Note: every value here is a machine-learned estimate of the named method's result; none was calculated or measured. Some random noise has been added.

For gallium on the Si sublattice in the interfacial region of a-HfSiO4/silicon(100) (remark: an idealized interface; a learned potential made the glass), the energy of segregation (dopant at the optimal interface site minus dopant in the semiconductor) expected from ML-predicted r2SCAN is about 0.19 eV.
The entry for carbon occupying one Si site at the junction of Pd5In3 and silicon(111) (remark: an idealized interface) records the ML-predicted r2SCAN interface segregation energy (lowest-energy interface site minus semiconductor bulk site) as about -0.8 eV.
If you need the association energy (positive = bound) for neutral pair from neutral constituents for a Hf–vacancy defect pair (Hf_Ce–V_O) in ceria (CeO₂) (Fm3̄m), ML-predicted HSE06 gives about 0.8 eV.
Next is the V_In–Ca_In center in InP, where ML-predicted HSE06 puts the binding energy (positive if they attract) (between neutral defects) at 0.6 eV.
With ML-predicted r2SCAN, the solute segregation energy (energy with the dopant at its preferred interface site less that with it in the semiconductor) for an interface between Er2Pt and silicon(100) containing antimony on the Si sublattice (remark: an idealized interface) is about -1.0 eV.
For the relaxed work of separation (impurity left on the energetically preferred surface) of nickel(111) on PtCoO2(01-12) (delafossite structure) with carbon at a dose of 1.3e15 cm^-2 where the two meet (remark: this method has passed no lab check, and failed one on pairs that react), ML-predicted r²SCAN+rVV10 yields 1.3 J m-2.
The value we adopt for the ML-predicted HSE06 defect-pair binding energy (all species neutral, positive for attraction) of an adsorbed cobalt atom and the Pd_Te substitutional defect on neighbouring sites in single-layer molybdenum ditelluride is 1.2 eV.
System: an extra tantalum atom between lattice sites at the buried interface of Y5Ge3-covered silicon(100) (remark: an idealized interface); functional: ML-predicted r2SCAN; dopant segregation energy: -1.76 eV.
Note on a substitutional boron impurity at the silicon site complexed with ruthenium in an interstitial position in 4H-SiC: complex binding energy (> 0 is attractive) for neutral pair from neutral constituents with ML-predicted HSE06 is 4.0 eV.
Checked the ML-predicted HSE06 binding energy (positive if they attract) (between neutral defects) for H on O's site next to interstitial S in wurtzite BeO (P63mc) and got 5.7 eV.
Density functional theory with ML-predicted HSE06 puts the binding energy of the complex (neutral pair from neutral constituents, positive means attraction) for the Y_{Zr}-Hf_{i} complex in zircon-type ZrSiO4 at about 6.4 eV.
With exchange and correlation described by ML-predicted r2SCAN, the segregation energy (final minus initial energy as the dopant leaves the semiconductor interior for the best interface site) for magnesium occupying one Si site in the interfacial region of yttrium/SiGe(100) (remark: an idealized interface) is -2.3 eV.
Q: What is the ML-predicted r²SCAN+rVV10 relaxed adhesion energy (work per area to split the interface, minimized over which surface keeps the impurity) for tantalum nitride (10-11) (ε-TaN structure) covered first with 6.0e14 atoms/cm² of boron and then with titanium nitride (001) (remark: this method has passed no lab check, and failed one on pairs that react)? A: 2.57 J m-2.
In the ML-predicted r2SCAN description of a layer of copper(111) on a substrate of SrO-terminated strontium titanate (001) (cubic perovskite structure) with 9.2e14 magnesium atoms per square centimetre sandwiched between them (remark: not checked against measurements), the film-substrate work of separation (including relaxation, with the impurity remaining on the surface where it is more stable) is 1.0 J m-2.
Here the work of separation (relaxed, with the impurity staying on whichever surface gives the lower energy) for the interface between bismuth(0001) and hafnium oxide (110) (polar orthorhombic hafnia structure) containing 5.5e14 atoms/cm² of silicon (remark: this method failed a lab check: a work of adhesion's change between two substrates) is given by ML-predicted r²SCAN+rVV10 as 0.76 J m-2.
ML-predicted r2SCAN dopant segregation energy for the cobalt interstitial at the PdGa/silicon(110) interface (remark: an idealized interface): about -2.2 eV.
